Task: estimate the ML-DFT (r2SCAN) result for BaLa4Ni2N5 (I4/mmm).
Answer: cohesive energy 5.41 eV/atom

Task: estimate the ML-DFT (r2SCAN) result for monoclinic BaSr₂Si₃O₆ (Cm, #8).
Answer: cohesive energy 5.78 eV/atom

Q: What does ML-r2SCAN+rVV10 give for NaY6Ga3S14 (C2/c)?
A: The cohesive energy is 5.22 eV/atom.

Q: What does ML-r2SCAN+rVV10 give for orthorhombic Zn₂GaGeSiAs₅ (C222₁, #20)?
A: The cohesive energy is 3.34 eV/atom.

Q: What does ML-DFT (r2SCAN) give for tetragonal intermetallic Zn₂CoAl₄ (I4/mmm, #139)?
A: The cohesive energy is 3.25 eV/atom.

Task: estimate the ML-r2SCAN+rVV10 result for hexagonal potassium gold arsenide K₅AuAs₂ (P6₃/mmc, #194).
Answer: cohesive energy 2.35 eV/atom

Q: What does ML-DFT (r2SCAN) give for Mn5ZnGa2 (I4/mmm)?
A: The cohesive energy is 3.07 eV/atom.

Q: What does ML-DFT (r2SCAN) give for orthorhombic intermetallic Sr₂Au₃ (Immm, #71)?
A: The cohesive energy is 3.56 eV/atom.